# Output of a DFT surrogate

tetragonal Ti₆Mn₈As₇PPd₄₂ (P4/mmm, tetragonal)
functional: ML-r2SCAN meta-GGA
bulk modulus: 164 GPa

Zr6C5 (C2/m)
functional: ML-r2SCAN meta-GGA
bulk resistivity at room temperature: 20.7 uOhm cm

orthorhombic AlHgCuS₃ (P222₁, orthorhombic)
functional: ML-HSE06 hybrid DFT
formation energy per atom: -0.71 eV/atom

Ba2FeV2O8(OH) (P21/m), interstitial O
functional: ML-r²SCAN with HSE06 band edges
remark: further charges may be stable
charge-state transition level (−1/0) referenced to the VBM: 2.35 eV